Surrogate-model predictions for materials that may not exist (not first-principles results).

| compound | symmetry | case | theory | result |
|---|---|---|---|---|
| Mg(0001)/ML GaTe junction | - | - | ML-r2SCAN+rVV10 | unrelaxed work of separation W<sub>sep</sub> 0.23 J/m2 |
| IrMg<sub>2</sub>Mn<sub>3</sub> | R-3m | (0001) surface | ML-r2SCAN meta-GGA | surface energy σ 1.55 J/m2 |